Estimates for ideal, clean interfaces

Compound & Theory & Remark & Ideal work of separation [J m⁻²] \\
\hline
film of Pb(111) (Fm-3m) on RuO2(101) (P4_2/mnm) & ML-r²SCAN+rVV10 & - & 1.2 \\
film of Y2C(10-14) (R-3m) on YSi2(10-10) (P6/mmm) & ML-r²SCAN+rVV10 & - & 2.4 \\
P-62m Pd2Si(11-21) on Fm-3m BaF2(110) & ML-r²SCAN+rVV10 & this method failed a lab check: work of separation & 0.5 \\
film of Co2AlSi2(0001) (P-3m1) on InSe(0001) (P-6m2) & ML-r²SCAN+rVV10 & this method failed a lab check: work of separation & 0.3 \\
Pm-3m HfRu(100) on C2/m Sc2Si2O7(010) & ML-r²SCAN+rVV10 & this method failed a lab check: work of separation & 1.8 \\
film of UO2F2(0001) (R-3m) on As2Te3(001) (C2/m) & ML-r²SCAN+rVV10 & - & 0.3 \\
film of Cu3Sn(100) (Pmmn) on Ti3AlC2(0001) (P6_3/mmc) & ML-r²SCAN+rVV10 & - & 3.7 \\
film of YSi2(10-11) (P6/mmm) on Pd5B2(100) (C2/c) & ML-r²SCAN+rVV10 & - & 2.9 \\
film of Mo2C(010) (Pbcn) on LuIr2(111) (Fd-3m) & ML-r²SCAN+rVV10 & - & 4.6 \\
film of MoO2(001) (P4_2/mnm) on TmAu(100) (Pm-3m) & ML-r²SCAN+rVV10 & - & 3.7 \\
film of Cu(100) (Fm-3m) on Cu6Sn5(001) (C2/c) & ML-r²SCAN+rVV10 & - & 2.6 \\
P63/mmc Ti2InN(10-10) on I41md NbAs(103) & ML-r²SCAN+rVV10 & - & 1.6 \\
Cmcm Pd3Te2(110) on P63/mmc WS2(0001) & ML-r²SCAN+rVV10 & this method failed a lab check: work of separation & 0.3 \\
film of Cu(100) (Fm-3m) on TiRu(111) (Pm-3m) & ML-r²SCAN+rVV10 & - & 3.6 \\
film of Sb2Te(0001) (P-3m1) on Ni2In3(0001) (P-3m1) & ML-r²SCAN+rVV10 & - & 1.3 \\
film of Yb(111) (Fm-3m) on TaSb2(10-1) (C2/m) & ML-r²SCAN+rVV10 & - & 2.1 \\
film of Si(110) (Fd-3m) on Bi2Sn2O7(110) (Fd-3m) & ML-r²SCAN+rVV10 & - & 1.5 \\
film of MnIr(110) (P4/mmm) on La2O2Te(101) (I4/mmm) & ML-r²SCAN+rVV10 & this method failed a lab check: work of separation & 1.3 \\
Tl(0001) on ZrO2(101) (tetragonal zirconia structure) & ML-r²SCAN+rVV10 & this method failed a lab check: a work of adhesion's change between two substrates & 0.5 \\
La(001) on N-ended Ta2N(11−21) (ε-Fe2N structure) & ML-r²SCAN+rVV10 & this method has passed no lab check, and failed one on pairs that react & 2.5 \\
film of La(100) (Fm-3m) on ZnGeP2(100) (I-42d) & ML-r²SCAN+rVV10 & this method failed a lab check: work of separation & 3.3 \\
film of TiSe2(0001) (P-3m1) on SrPd2(100) (Fd-3m) & ML-r²SCAN+rVV10 & - & 1.4 \\
Pm-3m ScPd3(111) on Fm-3m Co2MnGe(100) & ML-r²SCAN+rVV10 & - & 3.9 \\
film of YCo5(10-10) (P6/mmm) on ScAl3(111) (Pm-3m) & ML-r²SCAN+rVV10 & - & 3.9 \\
F-43m GaAs(111)A on R-3m La2GeI2(0001) & ML-r²SCAN+rVV10 & - & 0.2 \\
I41md NbAs(101) on P-3m1 Pd3P2S8(0001) & ML-r²SCAN+rVV10 & this method failed a lab check: work of separation & 1.7 \\
film of TbN(100) (Fm-3m) on CuBr(100) (F-43m) & ML-r²SCAN+rVV10 & - & 1 \\
Pm-3m TbZn(111) on P-3m1 Er2O2Se(0001) & ML-r²SCAN+rVV10 & this method failed a lab check: work of separation & 1.8 \\
film of LaPd3(110) (Pm-3m) on Al(111) (Fm-3m) & ML-r²SCAN+rVV10 & - & 3.4 \\
Pmmn TaNi3(100) on C2/m AlWO4(20-1) & ML-r²SCAN+rVV10 & this method failed a lab check: work of separation & 1.4 \\
Li(110) coating on Ta2O5(110) & ML-r²SCAN+rVV10 & this method failed a lab check: a work of adhesion's change between two substrates & 2.2 \\
Pnma PtSi(100) on Fm-3m YN(100) & ML-r²SCAN+rVV10 & this method failed a lab check: work of separation & 2.5 \\